Predictions of a model fitted to DFT for materials that may not exist:

When triclinic TlAsCl₃F₃ [P1̄] is calculated with ML-r2SCAN, the vib. free energy (50 K) is 40.0 meV atom⁻¹.
When MgZrCuAu [F-43m] is calculated with ML-r2SCAN, the vib. free energy (50 K) is 26.6 meV atom⁻¹.
We ran ML-r2SCAN+U on tetragonal Tm₂Al₂V₃Te₆O₄ [P4/mnc] and found that its vib. free energy (50 K) is 40.0 meV atom⁻¹.
We ran ML-r2SCAN on Ti2O3(TeO3) [P1] and found that its vib. free energy (50 K) is 69.2 meV atom⁻¹.
We ran ML-r2SCAN on trigonal Sr₃Ga₃TaSi₂O₁₄ [P31c] and found that its vib. free energy (50 K) is 73.4 meV atom⁻¹.
When monoclinic Zn₃ZrS₅ [Cc] is calculated with ML-r2SCAN+rVV10, the vib. free energy (50 K) is 38.2 meV atom⁻¹.
When GaRhSn3 [I4mm] is calculated with ML-r2SCAN, the vib. free energy (50 K) is 21.1 meV atom⁻¹.
When orthorhombic ZnCdCrS₄ [Imma] is calculated with ML-r2SCAN, the vib. free energy (50 K) is 37.7 meV atom⁻¹.